{"compound": "Al₆Be₄O₁₂S", "space_group": "#186", "method": "ML-r²SCAN", "mean lattice thermal conductivity with one isotope of each element at 300 K by the Boltzmann equation in r2SCAN [W/(m K)]": 24.5}
{"compound": "NiSi₂Te₄", "space_group": "#87", "system": "temperature: 300", "method": "ML-r²SCAN+rVV10", "mean lattice thermal conductivity with one isotope of each element at 300 K by the Boltzmann equation in r2SCAN [W/(m K)]": 4.5}